Calculated results with some random noise added

formula  case  theory  transition level ε(2+/+) measured from the VBM [eV]
alpha-Al$_{2}$O$_{3}$  complex of nitrogen at the oxygen position and the hydrogen interstitial  approximate hybrid DFT (HSE06)  1.2